# Estimates from a network trained on simulations (not simulated directly)

BaGeO<sub>3</sub>(001) covered by TiN(100) / ML-r2SCAN+rVV10 (remark: this method failed a lab check) / work of separation W<sub>sep</sub>: 0.75 J/m²
BaMoO<sub>4</sub>(001) covered by LiBr(100) / ML-r2SCAN+rVV10 (remark: this method failed a lab check) / work of separation W<sub>sep</sub>: 0.69 J/m²
PrN(100) covered by Rb<sub>2</sub>S<sub>3</sub>(010) / ML-r2SCAN+rVV10 (remark: this method failed a lab check) / work of separation W<sub>sep</sub>: 0.51 J/m²
P21/c ZrO2(11-1) on R-3m AgInO2(01-12) / ML-r2SCAN+rVV10 (remark: this method failed a lab check) / work of separation W<sub>sep</sub>: 1.35 J/m²
Ca<sub>2</sub>SiO<sub>4</sub>(100) covered by AlSb(110) / ML-r2SCAN+rVV10 (remark: this method failed a lab check) / work of separation W<sub>sep</sub>: 0.67 J/m²
La<sub>2</sub>BiO<sub>2</sub>(001) covered by LaRh<sub>2</sub>(100) / ML-r2SCAN+rVV10 (remark: this method failed a lab check) / work of separation W<sub>sep</sub>: 2.71 J/m²
SrN<sub>2</sub>O<sub>6</sub>(100) covered by WB<sub>2</sub>(0001) / ML-r2SCAN+rVV10 (remark: this method failed a lab check) / work of separation W<sub>sep</sub>: 3.70 J/m²
R-3m KPrS2(10-11) on Fd-3m N(110) / ML-r2SCAN+rVV10 (remark: this method failed a lab check) / work of separation W<sub>sep</sub>: 0.38 J/m²
TiO<sub>2</sub>(101) (P4<sub>2</sub>/mnm) covered by SnS<sub>2</sub>(0001) / ML-r2SCAN+rVV10 (remark: this method failed a lab check) / work of separation W<sub>sep</sub>: 0.34 J/m²
RbCl(100) covered by Ti<sub>5</sub>Si<sub>4</sub>(001) / ML-r2SCAN+rVV10 (remark: this method failed a lab check) / work of separation W<sub>sep</sub>: 0.72 J/m²
GaPO<sub>4</sub>(10-10) covered by K<sub>3</sub>P(0001) / ML-r2SCAN+rVV10 (remark: this method failed a lab check) / work of separation W<sub>sep</sub>: 1.11 J/m²
Fm-3m SrO(100) on C2/m Ga2O3(100) / ML-r2SCAN+rVV10 (remark: this method failed a lab check) / work of separation W<sub>sep</sub>: 0.86 J/m²